These calculated values have been blurred a little, so none is exact

| Crystal | Space group | Case | Theory | Remark | Result |
|---|---|---|---|---|---|
| monoclinic HfO2 | P21/c | single S atom replacing O and one W atom in place of a host Hf atom side by side | approximate HSE06 | a level of S_O–W_Hf may be missing | transition level above valence band (+2/+1) 2.27 eV |
| 4H-SiC | - | nearest-neighbour pair of one Ge atom in place of a host Si atom and the V_Si defect | approximate HSE06 | Ge_Si–v_Si(0) can rearrange into a lower defect; Ge_Si–v_Si can rearrange into a lower defect; v_Si can rearrange into a lower defect | binding energy (positive if they attract) (between neutral defects) 0.45 eV |